ML-DFT-r2SCAN gives tetragonal Al₂ZnAg₈Pd₃Au₉ (P4̄) a plasma frequency of 5.91 eV.
ML-DFT-r2SCAN gives Mg6Mn3Zn11Sn2Ge (P-62m) a plasma frequency of 3.44 eV.
ML-DFT-r2SCAN gives rhombohedral LiPd₂Cu₂ (R3̄m) a plasma frequency of 5.76 eV.
ML-r²SCAN+rVV10 predicts that La6Bi2TeO3 (C2/m) has a plasma frequency of 2.12 eV.
ML-DFT-r2SCAN predicts that hexagonal Ta₂CAs (P6₃/mmc) has a plasma frequency of 5.36 eV.
ML-DFT-r2SCAN predicts that Li3Si (P2/m) has a plasma frequency of 3.55 eV.
ML-DFT-r2SCAN gives cubic TiPdGaZn (F4̄3m) a plasma frequency of 4.53 eV.
ML-DFT-r2SCAN predicts that orthorhombic ZrGaHg (Pnma) has a plasma frequency of 3.11 eV.
ML-DFT-r2SCAN gives orthorhombic ScCo₄NiGeIr (Amm2) a plasma frequency of 3.18 eV.
ML-DFT-r2SCAN gives Co2Ni3In (P-3m1) a plasma frequency of 5.48 eV.
ML-r²SCAN+rVV10 gives Y5Ge2Te (Cm) a plasma frequency of 1.62 eV.
ML-DFT-r2SCAN gives orthorhombic Cu₅In₂Se₇ (C222₁) a plasma frequency of 2.48 eV.
ML-DFT-r2SCAN gives monoclinic SrPt₂Sn₂ (P2₁/m) a plasma frequency of 4.41 eV.
ML-DFT-r2SCAN gives Ba2Ir3AuAl4 (P-4m2) a plasma frequency of 3.74 eV.
ML-r²SCAN+U gives monoclinic Al₃NiSbWO₃ (C2/c) a plasma frequency of 2.96 eV.
ML-DFT-r2SCAN gives tetragonal CaAg₂AlS₄ (I4̄2m) a plasma frequency of 2.03 eV.
ML-DFT-r2SCAN predicts that tetragonal La₅AgSi₂ (I4/mcm) has a plasma frequency of 1.82 eV.
ML-DFT-r2SCAN predicts that orthorhombic SrMn₂Al₁₅In₅ (Pmma) has a plasma frequency of 3.51 eV.
ML-DFT-r2SCAN predicts that rhombohedral Sr₂AgCu₃Ge₄ (R3̄m) has a plasma frequency of 5.22 eV.
ML-DFT-r2SCAN predicts that FePt4Ag (P4/mmm) has a plasma frequency of 6.46 eV.
ML-DFT-r2SCAN gives triclinic Y₃Al₂Zn₃Cu₉Ir₅ (P1) a plasma frequency of 3.40 eV.
ML-DFT-r2SCAN gives orthorhombic Ta₉NbSiMo₄Ru (Pnma) a plasma frequency of 3.57 eV.
ML-DFT-r2SCAN gives orthorhombic Nb₂Cu₃ (Immm) a plasma frequency of 5.33 eV.
ML-DFT-r2SCAN gives tetragonal Y₂MnIr₃P₄ (P4̄m2) a plasma frequency of 2.83 eV.
ML-DFT-r2SCAN predicts that orthorhombic Nb₂RhNiZn (Imm2) has a plasma frequency of 4.41 eV.
ML-DFT-r2SCAN gives orthorhombic MnAs₂ (Pnnm) a plasma frequency of 3.26 eV.
ML-DFT-r2SCAN gives triclinic Ca₈LaHf₄Ti₄O₂ (P1) a plasma frequency of 1.51 eV.
ML-DFT-r2SCAN gives tetragonal LaRh₂B₂C (I4/mmm) a plasma frequency of 4.53 eV.
ML-DFT-r2SCAN predicts that cubic Hf₆Zn₄Ga₇Ru (Pm3̄m) has a plasma frequency of 3.11 eV.
ML-DFT-r2SCAN gives cubic Ti₃SnC₄ (Pm3̄m) a plasma frequency of 3.61 eV.
ML-DFT-r2SCAN predicts that tetragonal YTaGa (P4/nmm) has a plasma frequency of 3.60 eV.
ML-DFT-r2SCAN gives orthorhombic Ca₂PtAuIn₄ (Amm2) a plasma frequency of 4.54 eV.